Estimates from a network trained on simulations for known or invented materials (not calculations)

formula & space group & system & theory & lattice thermal conductivity at a grain size of 100 nm [W/mK] \\
\hline
Sr4OI6 & P63mc & at 300 K & ML-r2SCAN+rVV10 & 0.52 \\
Ag1 Be2 In1 Se4 & No. 8 & 300 K & ML-r2SCAN+rVV10 & 1.74 \\
Ba2 In1 O6 W1 & No. 139 & 300 K & ML-r2SCAN+U & 3.88 \\
Ac1 Cs1 S4 Sn1 & No. 11 & 300 K & ML-r2SCAN+rVV10 & 0.57 \\
F1 O1 Ti1 & No. 59 & 300 K & ML-r2SCAN+U+rVV10 & 10.0 \\
ScVSbS6 & P42nm & at 300 K & ML-r2SCAN+U & 2.38 \\
GdHPo & C2 & at 300 K & ML-DFT (r2SCAN) & 3.46 \\
Fe2SiO4 & R-3 & at 300 K & ML-r2SCAN+U & 6.4 \\